Estimates, from a fitted model

Columns: ML-estimated thermal conductivity [W/(cm K)]; ML-estimated bulk modulus B [GPa]; ML-estimated melting point T_m [K]; ML-estimated characteristic Debye temperature [K]; ML-estimated volume per atom [Å³ per atom]
P5Cu12 = 0.233 120 1126 306 12.91
Mg3Al2C3O12 = 0.0472 130 1424 720 9.23
Nb3.79Si0.21 = 0.186 190 2351 286 17.77
Eu1.3Bi0.7O3 = 0.0256 100 1787 299 15.65
Be0.09Zn0.91Se = 0.056 68 1630 282 22.1
Sm2V4Au5 = 0.0338 130 1548 214 18.35
La3SbSe7 = 0.0069 52 1499 220 26.9
Rb6Sn2S7 = 0.0091 18 1051 166 33.2
SrMg(CO3)2 = 0.0314 80 1340 492 11.31
CeC = 0.106 90 2133 286 18.91
Ga0.603Al0.067S2 = 0.0228 24 864 259 23.0
CsHI2 = 0.0066 10 460 97.8 39.9
Al3Fe2Br15 = 0.0113 11 491 136 31.3
As3Br13CO2 = 0.0065 9 335 119 30.7
Li3Bi2Br9 = 0.00403 18 670 149 29.1
YPdIn = 0.131 90 1579 223 21.5